Predictions of a model fitted to DFT (not calculations):

Calculations on amorphous Y0.58In0.42O1.5 with ML-r2SCAN meta-GGA (remark: a learned potential made the glass) yield a static dielectric constant of 18.

With ML-r2SCAN meta-GGA, we obtain for amorphous In9P11Te80 (remark: a learned potential made the glass) a static dielectric constant of 35.